At the ML-r²SCAN + spin-orbit coupling level, In5NaS8 (space group #5) shows a spin splitting of the conduction band of 0.0 meV.
At the ML-r²SCAN + spin-orbit coupling level, SrTbAgSeS2 (space group P21/c) shows a spin splitting of the conduction band of 0.0 meV.
According to ML-r²SCAN + spin-orbit coupling, ZnMn7Cl16 (space group #9) has a spin splitting of the conduction band of 0.0 meV.
At the ML-r²SCAN + spin-orbit coupling level, PdAg2BaF6 (space group #12) shows a spin splitting of the conduction band of 0.0 meV.
According to ML-r²SCAN + spin-orbit coupling, As18H20N6O6 (space group #2) has a spin splitting of the conduction band of 0.0 meV.
According to ML-r²SCAN + spin-orbit coupling, In2CsTe3Br (space group #166) has a spin splitting of the conduction band of 0.0 meV.
At the ML-r²SCAN + spin-orbit coupling level, LuBiSr2O6 (space group #225) shows a spin splitting of the conduction band of 0.0 meV.
At the ML-r²SCAN + spin-orbit coupling level, NbSbO4 (space group #215) shows a spin splitting of the conduction band of 5.3 meV.
According to ML-r²SCAN + spin-orbit coupling, I4H4P4Cl2 (space group #14) has a spin splitting of the conduction band of 0.0 meV.
According to ML-r²SCAN + spin-orbit coupling, CaBa2As2 (space group #14) has a spin splitting of the conduction band of 0.0 meV.
According to ML-r²SCAN + spin-orbit coupling, K5OF2Cl (space group #71) has a spin splitting of the conduction band of 0.0 meV.
At the ML-r²SCAN + spin-orbit coupling level, Sn2BrF3 (space group #198) shows a spin splitting of the conduction band of 22.7 meV.
At the ML-r²SCAN + spin-orbit coupling level, ordered In0.25Ga0.75Te (space group #14) shows a spin splitting of the conduction band of 0.0 meV.
At the ML-r²SCAN + spin-orbit coupling level, PbRb4Cl6 (space group #167) shows a spin splitting of the conduction band of 0.0 meV.
According to ML-r²SCAN + spin-orbit coupling, La5NaTe8 (space group #82) has a spin splitting of the conduction band of 0.0 meV.
At the ML-r²SCAN + spin-orbit coupling level, Si6O3N6 (space group #4) shows a spin splitting of the conduction band of 0.0 meV.
At the ML-r²SCAN + spin-orbit coupling level, ZnAl3TiO9B (space group #62) shows a spin splitting of the conduction band of 0.0 meV.
At the ML-r²SCAN + spin-orbit coupling level, H25C30S9N5O6 (space group #2) shows a spin splitting of the conduction band of 0.0 meV.
At the ML-r²SCAN + spin-orbit coupling level, Al9Rb3K2S16 (space group #10) shows a spin splitting of the conduction band of 0.0 meV.
At the ML-r²SCAN + spin-orbit coupling level, MoAg2F8 (space group #1) shows a spin splitting of the conduction band of 1.1 meV.
According to ML-r²SCAN + spin-orbit coupling, ReAgO4 (space group #62) has a spin splitting of the conduction band of 0.0 meV.
At the ML-r²SCAN + spin-orbit coupling level, PrGeBTe2O9 (space group P1) shows a spin splitting of the conduction band of 32.6 meV.
According to ML-r²SCAN + spin-orbit coupling, AuYCl6 (space group #2) has a spin splitting of the conduction band of 0.0 meV.
According to ML-r²SCAN + spin-orbit coupling, GaMg2LiS4 (space group #121) has a spin splitting of the conduction band of 0.0 meV.